Output of a DFT surrogate for possibly hypothetical materials (not simulated directly).

We ran ML-r2SCAN meta-GGA on the (001) face of GaF3 (gallium(III) fluoride) in Pmma and found that its ionization potential is 10.22 eV.
When NbTlTeO6 (211) in Ima2 is calculated with ML-r2SCAN meta-GGA, the ionization potential is 6.14 eV.